Read every value below as a machine-learned estimate of what the stated method would give, not as a calculation or measurement. Some random noise has been added.

For interstitial Nb trapped at a vacancy in germanium, the complex binding energy (sum of the two neutral formation energies minus that of the neutral pair) at the surrogate HSE06 level of theory is about 2.67 eV.
The surrogate HSE06 number for the interstitial binding energy (relative to the existing neutral cluster and a distant neutral interstitial, positive if bound) of one Hf atom in an interstitial position trapped by a monovacancy with four Ge substituted in its first shell in silicon is 2.9 eV.
The surrogate HSE06 overall cluster binding energy (all species neutral, positive when more stable than the fully separated parts) for a vacant site bordered by one Zn and two Al in substitutional positions in Si is about 4.2 eV.
The binding energy (separated minus paired, all defects neutral) obtained with surrogate HSE06 for a single W interstitial in the first coordination shell of an extra Zn atom between lattice sites in germanium is about 1.0 eV.
With exchange and correlation described by surrogate HSE06, the total binding energy for the vacancy-dopant cluster CMg3V in germanium (remark: all defects neutral) is 2.5 eV.
Estimated pair binding strength (energy by which the neutral pair lies below its separate neutral constituents) for SiGe (F-43m) containing one Hf atom in an interstitial position and an extra N atom between lattice sites as nearest neighbours (surrogate HSE06): about 2.39 eV.
We report the surrogate HSE06 binding energy (separated minus paired, all defects neutral) for F on the Si sublattice and Co on a host lattice site side by side in Si (Fd-3m) as 2.4 eV.
Property: defect-pair binding energy (all species neutral, positive for attraction); system: Ge (Fd-3m) containing an interstitial F atom and Au at an interstitial site as nearest neighbours; surrogate HSE06 value: 1.2 eV.
Method: surrogate HSE06; property: neutral-pair binding energy (positive when the pair is more stable than its separate neutral parts); structure: the nearest-neighbour pair of one N atom in an interstitial position and an interstitial N atom in Si; value: 1.09 eV.
